crystal, space group, theory, remark, result
chromium copper oxide CrCuO4, P2_1/c, ML-r2SCAN+U, -, modulus of rigidity 30.8 GPa
amorphous Mg47Ag33In20 oxide, -, ML-r²SCAN, a learned potential made the glass, static k value 13.3
Bi4CrFe3O12, C2/m, ML-r2SCAN+U, -, hole effective mass m_p* 3.6 m₀
junction between Al0.75Ga0.25P and AlAs on a (001) GaAs0.4375P0.5625 substrate, -, ML-HSE06 + spin-orbit coupling, this method failed a lab check, conduction band lineup (AlAs measured from Al0.75Ga0.25P) 0.11 eV
neodymium yttrium bismuth oxide Nd2YBiO6, C2/m, ML-r²SCAN, -, formation energy per atom -3.07 eV per atom
rhombohedral Ni3C (01-12)/orthorhombic SrCaSn (001), -, ML-r2SCAN+rVV10 with HSE06 band edges, this method failed a lab check, Schottky barrier Φ_n 0.54 eV
Ti3Pd5 on ZnO(10-10), -, ML-r²SCAN, -, interface energy -1.00 J/m²
EuFe3(BO3)4, R32, ML-r2SCAN+U and HSE06, -, static relative permittivity 14.8